Output of a DFT surrogate for possibly hypothetical materials.

CaNiAs2IrO9 in No. 5 | ML-r2SCAN and HSE06 | static permittivity 10.7
SrBiO2(NO3) in Cm | ML-r2SCAN | static permittivity 9.9
ZnGaON in No. 26 | ML-r2SCAN | static permittivity 9.9
cobalt carbonate (CoCO3) in No. 15 | ML-r2SCAN and HSE06 | static permittivity 7.3
Ra2ZrS7 in No. 88 | ML-r2SCAN and r2SCAN+rVV10 | static permittivity 12.9
In2CrVO7 in No. 8 | ML-r2SCAN+U and HSE06 | static permittivity 14.7
As4Se2S3 in No. 15 | ML-r2SCAN | static permittivity 10.6
In26IrN27 in No. 167 | ML-HSEsol | static permittivity 25.2